Neural-network predictions (not first-principles results)

rhombohedral Ge<sub>3</sub>As<sub>2</sub>S<sub>6</sub> (space group R-3m), (01-111) surface, from the bulk band edges
functional: ML-HSE
ionization potential: 4.86 eV

monoclinic BaPt<sub>2</sub>Ga<sub>2</sub> (space group P2<sub>1</sub>/m)
functional: ML-r²SCAN
bulk modulus: 86 GPa

amorphous B0.8Ta0.2O1.7 on monolayer MoSe2
functional: ML-r2SCAN with hybrid band edges
remark: a learned potential made the glass; this method failed a lab check
electron barrier: 1.50 eV

trigonal CaTiSeO<sub>6</sub> (space group P-31c), V<sub>Ca</sub> (q = 0), under calcium-rich conditions
functional: ML-r²SCAN
defect formation energy: 12.10 eV

WSi<sub>2</sub>(001) covered by Cu<sub>3</sub>Au(111)
functional: ML-r2SCAN+rVV10
remark: this method failed a lab check
work of separation: 3.07 J/m²

Sr2YCoO5 (space group C2/c), (10-1) surface, from the bulk band edges
functional: ML-r2SCAN+U
ionization potential: 4.35 eV

Ta5N3 (space group Cmc21), (001) surface
functional: ML-r²SCAN
work function: 3.83 eV

Se-doped Ni at 700 K
functional: ML-r²SCAN
free energy of segregation to grain boundaries: -0.89 eV

amorphous ZrLaON (29.2 at.% Zr, 15 at.% La, 5.6 at.% O and 50.2 at.% N)
functional: ML-r2SCAN+rVV10
remark: a learned potential made the glass
Young's modulus: 112 GPa

Imma Ca3GeO(121) on P4/nmm NaMgAs(001)
functional: ML-r2SCAN+rVV10 with HSE06 band edges
valence offset (film less substrate): 2.03 eV

monoclinic SrNb<sub>2</sub>O<sub>6</sub> (space group C2/c)
functional: ML-HSE
estimated band gap: 4.70 eV

amorphous silicon scandium yttrium oxide (Sc/(Si+Sc+Y) = 0.26, Y/(Si+Sc+Y) = 0.06)
functional: ML-r²SCAN
remark: a learned potential made the glass
formation energy: -3.14 eV/atom

K26InNb7O32 (space group P1)
functional: ML-r²SCAN
bulk modulus: 36.0 GPa

monoclinic Rb<sub>2</sub>YNpS<sub>4</sub> (space group P2/m)
functional: ML-r2SCAN+rVV10
mean electron mass: 0.52 electron masses

hexagonal Pd (space group P6<sub>3</sub>/mmc), dilute In dopant
functional: ML-r²SCAN
heat of solution from its element: -1.91 eV

BaNbF7 (space group P21/m), Se on F's site
functional: ML-r2SCAN with HSE06 band edges
remark: further charges may be stable
transition level above valence band (+1/0): 3.81 eV

Cu2MnIn (space group Fm-3m)
functional: ML-r2SCAN, quasi-harmonic to first order
mean linear thermal expansion at 300 K by r2SCAN: 18.9 10⁻⁶/K

trigonal Zn<sub>3</sub>MoO<sub>6</sub> (space group P31m), V<sub>Mo</sub> migration, ion charge: 2, path: the easiest
functional: ML-HSE06 on a learned potential's paths
migration barrier: 1.96 eV

tetragonal ErScNi<sub>6</sub>Pt<sub>2</sub>W<sub>2</sub> (space group P4/mmm)
functional: ML-r²SCAN
remark: 4f levels left out
estimated band gap: 0.00 eV

tetragonal Ca<sub>4</sub>LaZn<sub>5</sub> (space group P4<sub>2</sub>/nnm), (110) surface
functional: ML-r²SCAN
surface energy: 0.78 J/m²

film of cubic MgAu(110) on orthorhombic SrCaGe(001)
functional: ML-r2SCAN+rVV10 with HSE06 band edges
remark: this method failed a lab check
electron barrier: 0.60 eV

K2TiI6 (space group Fddd)
functional: ML-r2SCAN+rVV10
energy of formation: -1.22 eV per atom

hexagonal WGe<sub>7</sub> (space group P-6m2)
functional: ML-r²SCAN
mean linear thermal expansion at 300 K: 6.7 ppm/K

CdI2 (space group I41/acd), at 300 K
functional: ML-r2SCAN+rVV10
isotopically pure lattice thermal conductivity: 0.41 W/(m K)

rhombohedral CaSc<sub>2</sub>TiO<sub>6</sub> (space group R3), N<sub>O</sub>
functional: ML-DD-RSH-CAM
remark: further charges may be stable
transition level above valence band (0/-1): 2.99 eV

cubic Co<sub>2</sub>ZnSn (space group Fm-3m), (331) surface
functional: ML-r²SCAN
surface energy: 1.46 J/m²

trigonal Zn<sub>5</sub>Se<sub>4</sub>S (space group P3m1), V<sub>Se</sub> (q = 0), under selenium-rich conditions
functional: ML-r2SCAN+rVV10
defect formation energy: 3.66 eV

monoclinic Na<sub>2</sub>YNpSe<sub>4</sub> (space group P2/m), (112) surface, from the bulk band edges
functional: ML-r2SCAN+rVV10
ionization potential: 4.13 eV

monoclinic Cu<sub>2</sub>Pd<sub>3</sub>Te<sub>4</sub> (space group Cm), (100) surface
functional: ML-r2SCAN+rVV10
work function: 4.91 eV

Heusler Co<sub>2</sub>MnGe(110) on tetragonal Na<sub>2</sub>HgO<sub>2</sub>(110)
functional: ML-r2SCAN+rVV10
remark: this method failed a lab check
work of separation: 1.30 J/m²

hexagonal B<sub>2</sub>OF<sub>4</sub> (space group P6<sub>3</sub>/m)
functional: ML-HSE
estimated band gap: 9.90 eV

cubic Li<sub>6</sub>O<sub>2</sub>Te (space group Fd-3m)
functional: ML-r²SCAN
hole mass: 1.25 m_e